Source of all values: a machine-learned model estimating the named method's output, not calculations or measurements. Some random noise has been added.

The estimated HSE06 number for the capture energy (drop in energy on adding one neutral interstitial to the neutral cluster) of the W_i defect held at a monovacancy with three Si substituted in its first shell in germanium is about 4.19 eV.
For NaCl(110) (rock salt structure) covered first with Al at a coverage of 1/3 ML and then with Fe(110) (remark: not checked against measurements), we find the estimated r2SCAN interfacial work of separation (both surfaces relaxed, impurity retained by the one that binds it more strongly) to be 0.39 J/m2.
Going by estimated HSE06, the pair binding energy (energy of the isolated neutral defects minus that of the neutral pair) for the first-neighbour pair formed by In occupying one Ti site and interstitial Pd in rutile TiO2 should be about 3.13 eV.
The estimated HSE06 prediction for the binding energy (energy released when two neutral defects form a neutral pair) of an interstitial Ag atom and an extra Mn atom between lattice sites side by side in Al2O3 (C2/m) is about 0.2 eV.
This section concerns a film of Zn(0001) on C-ended WC(0001) (tungsten carbide structure) with Cl at 13.7 atoms per nm² at the interface (remark: not checked against measurements), whose interfacial work of separation (both surfaces relaxed, impurity retained by the one that binds it more strongly) in estimated r2SCAN is 0.3 J/m².
Entry for one Fe atom in an interstitial position at the plane of contact between V3Pd and Si(111) (remark: an idealized interface): estimated r2SCAN segregation energy (negative when the best interface site is more stable than a site inside the semiconductor) = -2.67 eV.
Estimated HSE06 predicts the attachment energy (one extra neutral interstitial joining a neutral cluster, positive if bound) for an interstitial Nb atom attached to a single Si4V defect in Ge to be about 3.7 eV.
Q: What is the estimated HSE06 defect-pair binding energy (all species neutral, positive for attraction) for a complex of Cl at an interstitial site and the Nb interstitial at nearest-neighbour separation in bulk 2H-WS2? A: about 1.6 eV.
With the estimated r2SCAN+rVV10 functional, the relaxed separation work for Sn(100) deposited over 7.1e14 S atoms per square centimetre on HfN(001) (rock salt structure) (remark: this method has passed no lab check, and failed one on pairs that react) works out to 0.95 J/m².
For the defect binding energy (pair and separate parts all uncharged, positive means bound) of the Mg-on-Ge substitution as a nearest neighbour of Sr occupying one Ge site in germanium, estimated HSE06 yields about 2.2 eV.
Property: trapping energy (energy released when the neutral cluster binds one more neutral interstitial); system: silicon containing an extra S atom between lattice sites attached to a complex of one vacancy and three Te on adjoining lattice sites; estimated HSE06 value: 1.9 eV.
Q: What is the estimated r2SCAN separation energy per unit area (after relaxation, impurity kept on the side that minimizes the energy) for the Cr(110)/Pb-ended PbTiO3(100) (tetragonal perovskite structure) boundary decorated with N at 6.1 atoms per nm² (remark: not checked against measurements)? A: 0.5 J/m2.
The estimated HSE06 result for the binding energy (energy released when two neutral defects form a neutral pair) of the nearest-neighbour configuration of Ni on a host lattice site and the N_i defect in silicon is about 1.41 eV.
The estimated HSE06 number for the binding energy (separated minus paired, all defects neutral) of Pt occupying one C site as a nearest neighbour of a single Fe interstitial in diamond is 4.2 eV.
For the binding energy (cost of moving the two defects far apart, all species neutral) for Cl at a site normally held by P immediately neighbouring substitutional Y on the Ga site in zinc-blende GaP, the estimated HSE06 value is about 0.97 eV.
The estimated r2SCAN data give the energy of segregation (dopant at the optimal interface site minus dopant in the semiconductor) for Ni2B (relaxed from COD 1511265) on Si(111) with one Ga atom in place of a host Si atom at the interface (remark: an idealized interface) as -0.8 eV.
Q: What is the estimated r2SCAN segregation energy (final minus initial energy as the dopant leaves the semiconductor interior for the best interface site) for an extra Ag atom between lattice sites in the interfacial region of Lu (hcp)/Si(111) (remark: an idealized interface)? A: -2.6 eV.
Property: binding energy (energy released when two neutral defects form a neutral pair); system: a single Si atom replacing Ga immediately neighbouring Zr on the Ga sublattice in zinc-blende GaAs; estimated HSE06 value: about 0.62 eV.
